At the ML-r2SCAN meta-GGA level, YPt3/AlGaSb2(110) shows an interfacial energy of -0.09 J m-2. At the ML-r2SCAN meta-GGA level, WGe2/CdSe(10-10) shows an interfacial energy of 1.31 J m-2. At the ML-r2SCAN meta-GGA level, MgEr on Ge(001) shows an interfacial energy of -1.67 J m-2. At the ML-r2SCAN meta-GGA level, ZrGe/4H-SiC(0001) shows an interfacial energy of 1.98 J m-2. According to ML-r2SCAN meta-GGA, V3Si/β-Ga2O3(100) has an interfacial energy of -0.08 J m-2. At the ML-r2SCAN meta-GGA level, La3In/AlSb(001) shows an interfacial energy of -1.55 J m-2. According to ML-r2SCAN meta-GGA, FeAl/Ga2AsP(001) has an interfacial energy of 0.96 J m-2. At the ML-r2SCAN meta-GGA level, PdAs2/GaSb(100) shows an interfacial energy of 0.66 J m-2. According to ML-r2SCAN meta-GGA, VNi2Ga/4H-SiC(000-1) has an interfacial energy of 1.57 J m-2. According to ML-r2SCAN meta-GGA, Pb on AlGaAs2(110) has an interfacial energy of 0.65 J m-2. According to ML-r2SCAN meta-GGA, VPd2/Si(100) has an interfacial energy of -0.71 J m-2. According to ML-r2SCAN meta-GGA, MoIr3/ZnS(110) has an interfacial energy of 1.93 J m-2. According to ML-r2SCAN meta-GGA, ZrPd3/Cd2SeTe(110) has an interfacial energy of 0.95 J m-2. According to ML-r2SCAN meta-GGA, ErH2 on ZnO(000-1) has an interfacial energy of -5.36 J m-2. At the ML-r2SCAN meta-GGA level, HfMo2/BeTe(110) shows an interfacial energy of 0.82 J m-2. According to ML-r2SCAN meta-GGA, MoRh3/CdZnTe2(001) has an interfacial energy of 1.01 J m-2. According to ML-r2SCAN meta-GGA, PtAl2/AlN(10-10) has an interfacial energy of 2.03 J m-2. According to ML-r2SCAN meta-GGA, TaRh3/GaAs(110) has an interfacial energy of 0.75 J m-2. At the ML-r2SCAN meta-GGA level, ScAs on InAs(110) shows an interfacial energy of 0.73 J m-2. At the ML-r2SCAN meta-GGA level, Ti5Si3/AlP(110) shows an interfacial energy of 0.81 J m-2. At the ML-r2SCAN meta-GGA level, W2B on 4H-SiC(000-1) shows an interfacial energy of 2.84 J m-2. At the ML-r2SCAN meta-GGA level, PtSn4/β-Ga2O3(100) shows an interfacial energy of 1.19 J m-2. At the ML-r2SCAN meta-GGA level, PdAs2/ZnS(110) shows an interfacial energy of 1.22 J m-2. According to ML-r2SCAN meta-GGA, ZrH on BeTe(110) has an interfacial energy of 0.05 J m-2.